Estimates from a network trained on simulations (not first-principles results):

We ran ML-r2SCAN on the (111) surface of AcTl3Ni2Ge3Rh [Pmmm] and found that its work function is 3.75 eV.
We ran ML-r2SCAN on the (11-2) surface of Ti2MoN [C2/m] and found that its surface energy is 2.15 J/m2.
When K2Sc3Ta2RuO13 [P1] is calculated with ML-r2SCAN and r2SCAN+rVV10, the electronic permittivity is 4.68.
When the (010) surface of TaNb2VTe8 [P-1] is calculated with ML-r2SCAN, the work function is 4.94 eV.
When the (011) surface of CaPd9Au2 [Fmmm] is calculated with ML-r2SCAN, the work function is 4.59 eV.
We ran ML-r2SCAN+rVV10 on CeMgTcN3 [P21/m] (remark: without LO-TO splitting) and found that its top optical phonon is 705 cm-1.
We ran ML-r2SCAN on the (102) surface of Mg2Ge [P4/nmm] and found that its work function is 3.59 eV.
We ran ML-r2SCAN on La2DyPt2 [Cmcm] and found that its plasma frequency is 3.04 eV.
We ran ML-r2SCAN on MoMn on amorphous Al2O3 (remark: a learned potential made the glass) and found that its unrelaxed work of separation is 2.34 J/m².
When the (01-12) surface of LiPO3 [R-3] is calculated with ML-r2SCAN+rVV10, the ionization energy is 7.25 eV.
When YFe4Si2 [Pnma] is calculated with ML-PBEsol, the phonon-limited resistivity at 300 K is 76 μΩ cm.
We ran ML-r2SCAN on a neutral As vacancy in Sr2NbAs3 [C2/c] (As-rich) and found that its defect formation energy is 2.62 eV.
We ran ML-r2SCAN+U on the (101) surface of Be2FeO2(BO3) [Pbam] and found that its surface energy is 1.17 J/m2.
We ran ML-r2SCAN on RaMn3O4 [Pm-3n] and found that its shear modulus is 47.2 GPa.
We ran ML-r2SCAN on Mg2(C3)C [Pna21] and found that its shear modulus is 33.2 GPa.
We ran ML-r2SCAN+rVV10 on the (10-1) surface of Li4GeCrO6 [C2] and found that its ionization energy is 5.15 eV.
We ran ML-r2SCAN+rVV10 on the Pt3Sn(111)–ZrS3 monolayer interface and found that its unrelaxed work of separation is 0.86 J/m².
We ran ML-HSE06 on BaIr4S8 [C2/m] and found that its energy of formation is -0.87 eV/atom.
When V4Zn4Ir4PdRh3 [Pmm2] is calculated with ML-r2SCAN, the estimated band gap is 0.00 eV.
We ran ML-r2SCAN+U on Bi2Fe2O5 [I4/mmm] and found that its hole mass is 4.7 m_e.
When P4mm PbTiO3(100) on P-6m2 GaSe(0001), fit 2 is calculated with ML-r2SCAN+rVV10 (remark: this method failed a lab check), the work of separation is 0.38 J/m².
We ran ML-r2SCAN on SmBiW2S9 [Pnma] (remark: 4f levels left out) and found that its estimated band gap is 1.61 eV.
When C and P on each other's sites in Al7C3P3 [P63mc] (charge: 0) is calculated with ML-r2SCAN, the energy to exchange two nearby atoms is 0.73 eV.
When CaTi4Sn3O12 [P-1] is calculated with ML-HSE06, the estimated band gap is 2.34 eV.
We ran ML-r2SCAN+rVV10 on Hg6TeSe5S9 [C2] (remark: without LO-TO splitting) and found that its top optical phonon is 355 cm-1.
When the Tl(10-10)–h-BN monolayer interface is calculated with ML-r2SCAN+rVV10, the unrelaxed work of separation is 0.26 J/m².
When substitutional beryllium on the boron site (Be_B) in MgB7 [Imma] is calculated with ML-HSE06 (remark: further charges may be stable), the transition level above valence band (+1/0) is 0.18 eV.
We ran ML-r2SCAN on amorphous Fe87Ta13 oxide (remark: a learned potential made the glass) and found that its static dielectric constant is 16.5.
When a neutral thorium-site vacancy (V_Th) in Th7TiO16 [P1] (in the thorium-rich limit) is calculated with ML-r2SCAN, the defect formation energy is 14.96 eV.
We ran ML-r2SCAN+rVV10 on Sn(100)/Co-ended FeSi-structured CoSi(111) (remark: this method failed a lab check) and found that its work of separation is 1.98 J/m².
When a dilute solid solution of nickel in Ir [Fm-3m] is calculated with ML-r2SCAN, the heat of solution from its element is 0.22 eV.
We ran ML-r2SCAN on BaSc2Se4 [P2/m] (remark: without LO-TO splitting) and found that its top optical phonon is 275 cm-1.